AlMg3PdVO4(PO4)2 (space group C2/c) by ML-r²SCAN+rVV10 -> Young's modulus E 164 GPa
Cu3Ca2Mn3N3 (space group P2/m) by ML-r²SCAN -> Young's modulus E 139 GPa
IrRh5Hf2 (space group Pbam) by ML-r²SCAN -> Young's modulus E 334 GPa
Ru2TcV3B9 (space group P3m1) by ML-r²SCAN -> Young's modulus E 530 GPa
Fe5Cu3P20Au2 (space group R3) by ML-r²SCAN -> Young's modulus E 226 GPa
GaMg3La4 (space group P4/mmm) by ML-r²SCAN -> Young's modulus E 53 GPa
Ir2Ca2GeSi (space group P4mm) by ML-r²SCAN -> Young's modulus E 135 GPa
Y5Pt3 (space group Cmmm) by ML-r²SCAN -> Young's modulus E 58 GPa